Estimated by a model fitted to DFT

[ML-HSE06] 4H-SiC, substitutional Mg on the Si sublattice next to a Cu interstitial: binding energy (positive if they attract) (between neutral defects) = 3.35 eV
[surrogate HSE06] monoclinic ZrO2, As_Zr substitution paired with Si in place of one Zr atom: binding energy with pair and constituents neutral = 0.5 eV